Machine-learning estimates, not calculations

formula	space group	case	functional	result
SnO2	-	Ti_int carrying total charge +2, rutile	estimated HSE06	energy barrier for diffusion (excluding formation) 1.24 eV
4H-SiC	-	diffusing In interstitials with charge +1	ML-r2SCAN	energy barrier for diffusion (excluding formation) 2.13 eV
monoclinic ZrO2	-	Hf on interstitial sites with charge +3	estimated r2SCAN	kinetic barrier to long-range diffusion 2.49 eV
MgO	Fm-3m	+1 state of mobile interstitial P, rock-salt	surrogate r2SCAN	migration enthalpy 1.36 eV
HfSiO4	-	Bi(i)^+5, zircon-type	estimated r2SCAN	activation energy for migration 1.79 eV
Rh	-	diffusing He interstitials, fcc	estimated r2SCAN	migration barrier 0.4 eV
Ge	-	P_int in the 0 charge state, diamond-cubic	surrogate r2SCAN	rate-limiting migration barrier 0.46 eV
bulk 2H-MoS2	-	diffusion of interstitial vanadium, q=+1	estimated HSE	migration barrier 1.06 eV
InP	-	interstitial C in the -2 charge state, zinc-blende	ML-r2SCAN	energy barrier for diffusion (excluding formation) 1.26 eV
C	Fd-3m	interstitial Re atoms, q = +1, diamond-cubic	ML-estimated HSE06	migration barrier 3.49 eV
Y2O3	-	Co atom at an interstitial site with charge 0, bixbyite	ML-predicted r2SCAN	migration barrier 0.86 eV
GeO2	-	I_i with charge +1, rutile	estimated r2SCAN	rate-limiting migration barrier 0.85 eV